# Predictions of a model fitted to DFT for materials that may not exist

With ML-DFT (r2SCAN), we obtain for Sc2AlC (R-3m, no. 166) an interband ε2 (1.5 eV) of 17.
Calculations on Zn5Cu2Sn (I4/mmm, no. 139) with ML-DFT (r2SCAN) yield an interband ε2 (1.5 eV) of 30.
With ML-DFT (r2SCAN), we obtain for CaZn5Ga7 (Imm2, no. 44) an interband ε2 (1.5 eV) of 49.
Calculations on Hf7TiSn7GePt32 (P-6m2, no. 187) with ML-DFT (r2SCAN) yield an interband ε2 (1.5 eV) of 30.
Calculations on MnNbGa2FePt2F2 (P4mm) with ML-DFT (r2SCAN) yield an interband ε2 (1.5 eV) of 18.
With ML-DFT (r2SCAN), we obtain for Sr4Cr3 (I4/mmm) an interband ε2 (1.5 eV) of 16.
With ML-DFT (r2SCAN), we obtain for Zn21In25Cu14 (P4/mmm, no. 123) an interband ε2 (1.5 eV) of 38.
With ML-DFT (r2SCAN), we obtain for ScVSnC (P6_3mc, no. 186) an interband ε2 (1.5 eV) of 21.